ML-r²SCAN gives the (010) orthorhombic PtNa2O3 surface (#70) an ionisation energy of 3.8 eV.